# Machine-learning estimates for known or invented materials

SrWF5 in C2/c, monoclinic; ML-r2SCAN+U and HSE06; highest polar longitudinal frequency 596 cm-1
Sc2SbSe in C2/m, monoclinic; ML-r2SCAN meta-GGA; absorption of a small sphere in water (400 to 700 nm) 14 μm²/μm³
Rb2Ga2Sb2O7 in P-3m1; ML-r2SCAN+SOC; r2SCAN gap with the coupling 3.9 eV
SrLa2O4 in Pnma, Sr vacancy, in the growth that favours it most; ML-r2SCAN with HSE06 band edges (remark: further charges may be stable); formation energy with Fermi level at valence band top (charge +1) 2.6 eV
Ca3Ce4Lu16O32 in R3, rhombohedral; ML-r2SCAN meta-GGA; elastic constant (C11) 245 GPa
KGa(CO3)2 in R-3, rhombohedral; ML-r2SCAN meta-GGA; cohesive energy 5.4 eV/atom
cubic Ar (100)/cubic Si (110) interface; ML-r2SCAN+rVV10 with HSE06 band edges; conduction offset (film less substrate) 3.6 eV
P-3m1 Nd2O3(0001) on P-4m2 CdZnTe2(100) [zincblende (110)], fit 3; ML-r2SCAN+rVV10 with HSE06 band edges (remark: 4f levels left out); conduction offset (film less substrate) 1.7 eV